1. ZrRh3 on Si(001): ML-r2SCAN areal energy density of the interface -1.09 J m⁻²
2. 3C-SiC(001)–LaSi interface: ML-r2SCAN areal energy density of the interface 1.74 J m⁻²
3. ScSe on GaAs(110): ML-r2SCAN areal energy density of the interface 0.14 J m⁻²
4. 3C-SiC(110)–PtBi interface: ML-r2SCAN areal energy density of the interface 1.48 J m⁻²